Estimates, from a fitted model

Lab notebook, p. 12: U5Sb3, ML-estimated formation enthalpy = -0.56 eV atom⁻¹